Machine-learning estimates, not calculations

Formula & Symmetry & System & Functional & Result \\
\hline
2H-aluminum nitride & - & manganese on the aluminum site complexed with oxygen on the nitrogen site (Mn(Al)–O(N)) & ML-HSE06 & pairing energy (positive if bound) for (Mn(Al)-O(N))²⁺ from Mn(Al)¹⁺ + O(N)¹⁺ -0.46 eV \\
diamond cubic silicon & Fd-3m, cubic & chlorine substitutional complexed with a gallium substitutional (Cl(Si)–Ga(Si)) & estimated HSE06 & pairing energy (positive if bound) for (Cl(Si)-Ga(Si))²⁺ from Cl(Si)³⁺ + Ga(Si)¹⁻ 2.02 eV \\
wurtzite GaN & P63mc & Si on N's site next to interstitial Co & ML-HSE06 & pairing energy (positive if bound) for neutral pair from neutral constituents 2.69 eV \\
polar orthorhombic hafnium oxide & Pca21, orthorhombic & lutetium on the hafnium site complexed with sodium on the hafnium site (Lu(Hf)–Na(Hf)) & ML-predicted HSE06 & pairing energy (positive if bound) for (Lu(Hf)-Na(Hf))⁰ from Lu(Hf)¹⁻ + Na(Hf)¹⁺ 0.67 eV \\
β-gallium oxide & - & lanthanum on the gallium site complexed with zinc on the gallium site (La(Ga)–Zn(Ga)) & estimated HSE06 & pairing energy (positive if bound) for neutral pair from neutral constituents 0.33 eV \\
zinc-blende indium phosphide & F-43m, cubic & selenium on the phosphorus site complexed with tellurium on the phosphorus site (Se(P)–Te(P)) & ML-predicted HSE06 & pairing energy (positive if bound) for (Se(P)-Te(P))²⁺ from Se(P)¹⁺ + Te(P)¹⁺ -0.32 eV \\
θ-alumina & - & chlorine on the oxygen site complexed with gallium on the aluminum site (Cl(O)–Ga(Al)) & ML-predicted HSE06 & pairing energy (positive if bound) for neutral pair from neutral constituents 0.51 eV \\
wurtzite zinc oxide & P63mc, hexagonal & iron on the zinc site complexed with a zinc vacancy (Fe(Zn)–V(Zn)) & estimated HSE06 & pairing energy (positive if bound) for (Fe(Zn)-V(Zn))⁰ from Fe(Zn)¹⁺ + V(Zn)¹⁻ 1.13 eV \\
rutile (titanium dioxide) & - & indium on the titanium site complexed with selenium on the oxygen site (In(Ti)–Se(O)) & surrogate HSE06 & pairing energy (positive if bound) for neutral pair from neutral constituents 0.74 eV \\
tetragonal SrTiO3 & I4/mcm & In on Ti's site next to interstitial N & ML-estimated HSE06 & pairing energy (positive if bound) for (In(Ti)-N(i))¹⁻ from In(Ti)¹⁻ + N(i)⁰ -0.04 eV \\
4H-silicon carbide & - & silicon vacancy complexed with an interstitial iron atom (V(Si)–Fe(i)) & surrogate HSE06 & pairing energy (positive if bound) for (V(Si)-Fe(i))¹⁺ from V(Si)⁰ + Fe(i)¹⁺ 3.16 eV \\
tetragonal germanium dioxide & - & arsenic on the germanium site complexed with cadmium on the germanium site (As(Ge)–Cd(Ge)) & ML-predicted HSE06 & pairing energy (positive if bound) for (As(Ge)-Cd(Ge))⁰ from As(Ge)¹⁺ + Cd(Ge)¹⁻ 0.77 eV \\
CuAu-type As2GaIn & - & iron on the indium site complexed with lithium on the indium site (Fe(In)–Li(In)), ordered arrangement of the alloy atoms & ML-estimated HSE06 & pairing energy (positive if bound) for (Fe(In)-Li(In))²⁻ from Fe(In)⁰ + Li(In)²⁻ -0.02 eV \\
2H-molybdenum disulfide & - & lanthanum on the molybdenum site complexed with magnesium on the molybdenum site (La(Mo)–Mg(Mo)) & estimated HSE06 & pairing energy (positive if bound) for (La(Mo)-Mg(Mo))¹⁺ from La(Mo)¹⁺ + Mg(Mo)⁰ 1.51 eV \\
magnesium oxide & Fm-3m, cubic & manganese on the magnesium site complexed with tellurium on the oxygen site (Mn(Mg)–Te(O)) & ML-predicted HSE06 & pairing energy (positive if bound) for neutral pair from neutral constituents 0.67 eV \\
HZO & Pc, monoclinic & yttrium on the hafnium site complexed with an oxygen self-interstitial (Y(Hf)–O(i)), ordered arrangement of the alloy atoms & ML-predicted HSE06 & pairing energy (positive if bound) for E_F = E_v + E_g/2 0.11 eV \\